Estimated by a model fitted to DFT

Calculations on Cu replacing a Hf atom next to Sr replacing a Hf atom in polar orthorhombic HfO2 with ML-HSE06 (remark: shallow levels aren't counted) yield a location of ε(-1/-2) above the valence band edge of 1.59 eV. With ML-estimated HSE06, we obtain for a nearest-neighbor pair of an extra, interstitial Fe atom and a F atom occupying an O site in rutile GeO2 (P42/mnm) (remark: shallow levels aren't counted) a transition level above valence band (+2/+1) of 2.84 eV. Calculations on a vanadium interstitial complexed with a F interstitial in β-Ga2O3 with ML-estimated HSE06 yield a binding energy (positive if they attract) (between neutral defects) of 3.4 eV. Calculations on the La-on-Ga substitution immediately neighbouring Ga at an interstitial site in wurtzite GaN (P63mc) with estimated HSE06 yield a binding energy with the Fermi level at the valence band's top of 0.78 eV. With surrogate HSE06, we obtain for substitutional hafnium on the yttrium sublattice next to an extra, interstitial nickel atom in cubic Y2O3 (remark: shallow levels aren't counted) a transition level above valence band (+3/+2) of 1.64 eV. With surrogate HSE06, we obtain for interstitial tin diffusion in Y3Al5O12 (Ia-3d) (garnet, charge 0) a migration barrier of 0.6 eV. Calculations on the Ba_Ce-Li_Ce pair in ceria (CeO2) (Fm-3m) with ML-estimated HSE06 yield an equilibrium binding energy at mid-gap of 0.18 eV. With ML-predicted HSE06, we obtain for a complex of vanadium replacing silicon and aluminum replacing carbon in zinc-blende SiC (remark: shallow levels aren't counted) a donor level (0/+) above Ev of 0.75 eV. Calculations on one Mg atom in place of a host C atom adjacent to Ag substituting for C in cubic diamond (C) with ML-estimated HSE06 yield an energy lowering upon pairing, Ag_C(-1) + Mg_C(0) → Ag_C–Mg_C(-1) of 7.92 eV. With estimated r2SCAN, we obtain for the Ge interstitial in charge state 0 in bulk 2H-WS2 an energy barrier for diffusion (excluding formation) of 0.97 eV. With estimated HSE06, we obtain for B on Hf's site next to P on Zr's site in HfZrO4 (Pc) (an ordered alloy) a binding energy of the neutral pair of 4.47 eV. Calculations on F replacing a Si atom beside Au at a Si site in diamond cubic Si with surrogate HSE06 yield a charge-conserving binding energy for Au_Si(0) + F_Si(+1) → Au_Si–F_Si(+1) of 2.2 eV. With ML-predicted r2SCAN, we obtain for interstitially diffusing Ar with charge 0 in AlN (wurtzite) a migration enthalpy of 1.07 eV. With ML-predicted HSE06, we obtain for a nearest-neighbor pair of a Fe interstitial and a vacant N site in bulk hexagonal BN a complex binding energy for total charge +1 of 2.69 eV. With estimated HSE06, we obtain for Ba on the Si sublattice paired with one H atom in an interstitial position at nearest-neighbour distance in alpha-quartz SiO2 a E_B (neutral) of 6.14 eV. Calculations on an arsenic atom occupying a germanium site next to an extra, interstitial potassium atom in zinc-blende SiGe (an ordered alloy) with surrogate HSE06 (remark: shallow levels aren't counted) yield a thermodynamic +2/0 level above the valence band of 0.85 eV.